amorphous GeAsTeSe (atomic ratio Ge:As:Te:Se = 35:15:19:31) by ML-r2SCAN with HSE06's shift (remark: a learned potential made the glass; this method failed a lab check) -> predicted band gap energy by the Tauc method 0.81 eV
amorphous Ta<sub>20.6</sub>Sc<sub>11.1</sub>O<sub>68.3</sub> by ML-r2SCAN with HSE06's shift (remark: a learned potential made the glass; this method failed a lab check) -> predicted band gap energy by the Tauc method 4.80 eV
amorphous Ti45Si26Zr15La14 oxide by ML-r2SCAN with HSE06's shift (remark: a learned potential made the glass; this method failed a lab check) -> predicted band gap energy by the Tauc method 4.38 eV
amorphous Si–Te–Ti–O–N (22.3 at.% Si, 8.1 at.% Te, 8.1 at.% Ti, 30.8 at.% O and 30.8 at.% N) by ML-r2SCAN with HSE06's shift (remark: a learned potential made the glass; this method failed a lab check) -> predicted band gap energy by the Tauc method 3.01 eV